Estimates, from a fitted model

Each compound, then its ML-estimated high-frequency permittivity
Pb0.44Sn0.56Te = 40.7
Sr2SnPtN4 = 7.8
P2S5 (phosphorus pentasulfide) = 4.79
CsBe2I5 = 3.52
FeSb2Se4 = 12.9
Al2Zr2O7 = 3.97
Al0.94In0.06N = 4.28
Al0.64In0.13Ga0.23As = 9.1
Cs3FeSe3 = 4.12
ErNbO4 = 4.57
Cd2.55Mg0.45As2 = 15.5
Al0.72In0.28N = 4.64
BeF5Gd = 2.09
Cs2FeF5 = 2.20
Al2Ga2HgS7 = 5.2
Tb0.21Zr0.79S1.9 = 7.8
Gd2Pt3Au6S15 = 10.0
Lu0.51Y0.49F3 = 2.30
Sm2ZnO4 = 3.99
SrYbGaO4 = 3.65
Pr2Te2.25S0.75 = 10.0
Sb2Ni3O8 = 4.13
KGe2N3 (space group No. 36) = 4.38
Yb2Zn4Cd3S10 = 5.4